Estimates for ideal, clean interfaces

## WB₂ (0001)/Ta₂AlC (0001)
ML-r2SCAN+rVV10 results
ideal work of separation: 6.82 J m⁻²

## Ta₂Si (112)/V₂C (010)
ML-r2SCAN+rVV10 results
ideal work of separation: 5.55 J m⁻²

## Pnma ZrPtGe(100) on I4/m Hf5Te4(110)
ML-r2SCAN+rVV10 results
ideal work of separation: 2.07 J m⁻²

## Pt (100)/ZnIn₂Te₄ (100)
ML-r2SCAN+rVV10 results
remark: this method failed a lab check: work of separation
ideal work of separation: 2.32 J m⁻²

## Pd₃S (001)/HfH₂ (101)
ML-r2SCAN+rVV10 results
ideal work of separation: 2.59 J m⁻²

## Mo₅Si₃ (101)/Mo₂C (010)
ML-r2SCAN+rVV10 results
ideal work of separation: 5.07 J m⁻²

## ZrW₂ (110)/SrMg (110)
ML-r2SCAN+rVV10 results
ideal work of separation: 2.36 J m⁻²

## NbC (100)/InS (010)
ML-r2SCAN+rVV10 results
remark: this method failed a lab check: work of separation
ideal work of separation: 1.08 J m⁻²

## Fm-3m Pd(111) on R-3m NaInSe2(11-20)
ML-r2SCAN+rVV10 results
remark: this method failed a lab check: work of separation
ideal work of separation: 1.71 J m⁻²

## R-3m PtCoO2(01-12) on P213 FeSi(110)
ML-r2SCAN+rVV10 results
remark: this method failed a lab check: work of separation
ideal work of separation: 2.66 J m⁻²

## ThRh₃ (100)/BaO₂H₂ (001)
ML-r2SCAN+rVV10 results
remark: this method failed a lab check: work of separation
ideal work of separation: 1.06 J m⁻²

## K (110) in contact with V₂O₅ (001)
ML-r2SCAN+rVV10 results
remark: this method failed a lab check: a work of adhesion's change between two substrates
ideal work of separation: 1.8 J m⁻²